c-BN(110) with a TiSi overlayer was studied in ML-r2SCAN with HSE06 band edges (remark: this method failed a lab check), where its n-SBH equals 3.19 eV.

Within ML-r2SCAN with HSE06 band edges, YGe on 4H-SiC(0001) (remark: this method failed a lab check) is found to have an n-SBH of 1.15 eV.

Within ML-r2SCAN with HSE06 band edges, TiZn3 on AlGaSb2(001) (remark: this method failed a lab check) is found to have an n-SBH of 0.50 eV.

ZnS(110) with a ZrCu5 overlayer was studied in ML-r2SCAN with HSE06 band edges (remark: this method failed a lab check), where its n-SBH equals 1.21 eV.

Within ML-r2SCAN with HSE06 band edges, ZnO(0001) with a Mo2S3 overlayer (remark: this method failed a lab check) is found to have an n-SBH of -0.61 eV.

AlN(0001) with a Zr5Pb3 overlayer was studied in ML-r2SCAN with HSE06 band edges (remark: this method failed a lab check), where its n-SBH equals 2.19 eV.

Within ML-r2SCAN with HSE06 band edges, SiGe(001) with a HfSn overlayer (remark: this method failed a lab check) is found to have an n-SBH of 0.53 eV.

AuGa on 6H-SiC(0001) was studied in ML-r2SCAN with HSE06 band edges (remark: this method failed a lab check), where its n-SBH equals 1.25 eV.

Within ML-r2SCAN with HSE06 band edges, BP(001) with an YC2 overlayer (remark: this method failed a lab check) is found to have an n-SBH of 0.96 eV.

ZnO(10-10) with a Pd3Sn overlayer was studied in ML-r2SCAN with HSE06 band edges (remark: this method failed a lab check), where its n-SBH equals 0.19 eV.

Cr3Ge on 6H-SiC(0001) was studied in ML-r2SCAN with HSE06 band edges (remark: this method failed a lab check), where its n-SBH equals 0.88 eV.

Within ML-r2SCAN with HSE06 band edges, c-BN(110) with an Er3Si5 overlayer (remark: this method failed a lab check; 4f levels left out) is found to have an n-SBH of 2.63 eV.

Within ML-r2SCAN with HSE06 band edges, GdSi on BeTe(001) (remark: this method failed a lab check; 4f levels left out) is found to have an n-SBH of 1.45 eV.

Within ML-r2SCAN with HSE06 band edges, Ge(110) with an YH2 overlayer (remark: this method failed a lab check) is found to have an n-SBH of 0.51 eV.

Si(001) with a NbAu2 overlayer, with Ba segregation was studied in ML-r2SCAN with HSE06 band edges (remark: this method failed a lab check), where its n-SBH equals 0.35 eV.

Within ML-r2SCAN with HSE06 band edges, HfGa3 on GaN(0001) (remark: this method failed a lab check) is found to have an n-SBH of 0.37 eV.

Si(110) with a PdCoO2 overlayer, with Al segregation was studied in ML-r2SCAN with HSE06 band edges (remark: this method failed a lab check), where its n-SBH equals 0.27 eV.

Within ML-r2SCAN with HSE06 band edges, α-Ga2O3(0001) with a Zr3Au overlayer (remark: this method failed a lab check) is found to have an n-SBH of -0.04 eV.

ScCu2Ga on AlN(0001) was studied in ML-r2SCAN with HSE06 band edges (remark: this method failed a lab check), where its n-SBH equals 2.75 eV.

Within ML-r2SCAN with HSE06 band edges, In2AsP(001) with a Sc3In overlayer (remark: this method failed a lab check) is found to have an n-SBH of -0.28 eV.

Within ML-r2SCAN with HSE06 band edges, Si(110) with a ZrGa2 overlayer (remark: this method failed a lab check) is found to have an n-SBH of 0.34 eV.

LaOs2 on SiGe(001) was studied in ML-r2SCAN with HSE06 band edges (remark: this method failed a lab check), where its n-SBH equals 0.47 eV.

Within ML-r2SCAN with HSE06 band edges, β-Ga2O3(001) with a ScB2 overlayer (remark: this method failed a lab check) is found to have an n-SBH of 0.02 eV.

Within ML-r2SCAN with HSE06 band edges, Si(111) with a HfAl3 overlayer, with Ga segregation (remark: this method failed a lab check) is found to have an n-SBH of 0.55 eV.